Machine-learning estimates, not calculations

[ML-predicted DFT-HSE06] CuAu-type In0.5Ga0.5As, Mn-for-In substitution neighboring a Te-for-As substitution, atomically ordered alloy: pair binding energy (positive if bound) for Mn_{In}^{-1} + Te_{As}^{+1} ⇌ (Mn_{In}-Te_{As})^{0} = 0.54 eV
[ML-predicted DFT-HSE06] ordered Hf0.5Zr0.5O2 (space group Pc), Ba-for-Hf substitution neighboring a Cd-for-Zr substitution, atomically ordered alloy (remark: shallow levels aren't counted): trap level Et − Ev (-2/-4) = 2.11 eV
[surrogate DFT-HSE06] monoclinic ZrO2 (space group P21/c), Be on Zr's site next to Sn on Zr's site: pair binding energy (positive if bound) for Be_{Zr}^{0} + Sn_{Zr}^{0} ⇌ (Be_{Zr}-Sn_{Zr})^{0} = 0.43 eV
[ML-predicted DFT-HSE06] cubic Y2O3, N-for-O substitution neighboring a Ta-for-Y substitution (remark: shallow levels aren't counted): trap level Et − Ev (+1/0) = 4.85 eV
[ML-DFT-HSE06] bixbyite In2O3 (space group Ia-3), Re-for-In substitution neighboring a Si-for-In substitution: pair binding energy (positive if bound) for Re_{In}^{+2} + Si_{In}^{+1} ⇌ (Re_{In}-Si_{In})^{+3} = -0.08 eV
[ML-estimated DFT-HSE06] Si2N2O (space group Cmc21), Zn on Si's site next to Zr on Si's site: pair binding energy (positive if bound) for neutral defects = 0.57 eV
[ML-estimated DFT-HSE06] beta-Si3N4, Ta-for-Si substitution neighboring a Zr-for-Si substitution (remark: shallow levels aren't counted): trap level Et − Ev (0/-1) = 3.99 eV
[estimated DFT-HSE06] ZB GaAs, K-for-Ga substitution neighboring a Zn-for-Ga substitution: pair binding energy (positive if bound) for Fermi energy at the valence band edge = 0.42 eV
[ML-DFT-HSE06] α-Al2O3 (space group R-3c), Hf on Al's site next to interstitial Mn (remark: shallow levels aren't counted): trap level Et − Ev (+3/+2) = 2.76 eV
[ML-predicted DFT-HSE06] 2H-AlN, Fe-for-Al substitution neighboring a Si-for-Al substitution: pair binding energy (positive if bound) for neutral defects = 2.9 eV
[ML-DFT-HSE06] HfO2 (space group Pca2_1), Li-for-Hf substitution neighboring a Sr-for-Hf substitution: pair binding energy (positive if bound) for Li_{Hf}^{-1} + Sr_{Hf}^{-2} ⇌ (Li_{Hf}-Sr_{Hf})^{-3} = 0.79 eV
[surrogate DFT-HSE06] zinc-blende InP (space group F-43m), C-for-P substitution neighboring a K interstitial defect: pair binding energy (positive if bound) for Fermi energy at the valence band edge = 0.41 eV